Calculated results with some random noise added

* beta-Si3N4, B_Si substitutional defect adjacent to Ti occupying one Si site: approximate HSE06 binding energy for all-neutral constituents 0.32 eV
* bulk 2H-MoS2, O_S-Se_S pair: approximate HSE06 binding energy (positive if they attract) (O_S(0) + Se_S(0) → O_S–Se_S(0)) 0.05 eV
* HfZrO4 [Pc], Mg_i in the +2 charge state, ordered ferroelectric: approximate r2SCAN migration barrier (along [1 0 0]) 2.34 eV
* 4H-SiC, O on the C site paired with an O atom at an interstitial site: approximate HSE06 neutral-state association energy 4.66 eV
* wurtzite GaN, Mg substituting for Ga in the first coordination shell of C substituting for N: approximate HSE06 (remark: the host may rearrange around C_N(+3)) binding energy at E_F = the valence band's top 2.91 eV
* monoclinic ZrO2 [P21/c], Sr-on-Zr substitution adjacent to the Ca_Zr substitutional defect: approximate HSE06 (remark: the host may rearrange around Ca_Zr–Sr_Zr(0); the host may rearrange around Ca_Zr(0); the host may rearrange around Sr_Zr(0)) binding energy with pair and constituents neutral 1.2 eV
* diamond cubic Si [Fd-3m], Sn_Si-Cr_i complex: approximate HSE06 binding energy of the +1 complex 0.02 eV
* monoclinic HfO2, -2 state of C_int: approximate HSE06 hopping barrier for long-range diffusion (within the (1 0 0) plane) 2.55 eV
* h-BN [P63/mmc], complex of N at a site normally held by B and a single N atom replacing B at nearest-neighbour separation: approximate HSE06 (remark: the host may rearrange around N_B–N_B(-1)) 0/-1 level, VBM-referenced 4.91 eV
* 2H-AlN, nearest-neighbour pair of S substituting for N and substitutional Hf on the Al site: approximate HSE06 stabilization energy of the pair in Hf_Al(0) + S_N(+1) → Hf_Al–S_N(+1) 0.63 eV
* GaAs, interstitial Zn atom in the +2 charge state, zinc-blende: approximate r2SCAN migration barrier (in all three dimensions) 0.18 eV
* Si2N2O [Cmc21], interstitially diffusing P [-1], orthorhombic: approximate r2SCAN migration barrier (along [0 0 1]) 1.68 eV
* hafnon (HfSiO4), Hf vacancy beside Si at a Hf site: approximate HSE06 (remark: the host may rearrange around Si_Hf–v_Hf(+3); the host may rearrange around Si_Hf–v_Hf(+2)) +3/+2 transition level relative to the CBM (downward) 7.26 eV
* C [Fd-3m], Au interstitial in charge state +1, diamond-cubic: approximate HSE06 migration enthalpy (in all three dimensions) 4.9 eV
* rutile GeO2, missing oxygen atom beside antimony at a germanium site: approximate HSE06 (remark: at or just beyond a band edge in HSE06) transition level above valence band (+1/0) 4.03 eV
* α-Al2O3 [R-3c], nearest-neighbour configuration of Si occupying one Al site and substitutional Mg on the Al site: approximate HSE06 transition level above valence band (0/-2) 6.83 eV